ML-DFT (r2SCAN) gives lithium aluminate [P2_1/c] an isotope-pure κph at T = 300 K, averaged over directions (BTE, r2SCAN) of 17.5 W/m·K.

an ML model of a learned potential predicts that amorphous Si70Ta30 oxynitride with 10% N has a ρ of 3.78 g/cm^3.

ML-DFT (PBEsol) gives SrAl3Cu2Pt4 [Immm] a resistivity ρ at 300 K of 13.9 μΩ·cm.

ML-DFT (r2SCAN) predicts that amorphous Te-Ta-In (17 at.% Ta and 9 at.% In, balance Te) (remark: a learned potential made the glass) has a static k value of 26.6.

ML-r2SCAN+rVV10 predicts that lanthanum oxyselenide [P-3m1] has a rigidity modulus of 51 GPa.

ML-hybrid DFT (HSE06) predicts that ZrSn2O6 [Pbcn] has a predicted energy band gap of 4.42 eV.

ML-hybrid DFT (HSE06) predicts that the (0001) surface of Na8RuO6 [R-3] (from the bulk band edges) has an E_vac − E_VBM of 2.71 eV.

ML-DFT (r2SCAN) gives the (11-24) surface of Mn2Ni3Zn [P63/mmc] a work function φ of 4.27 eV.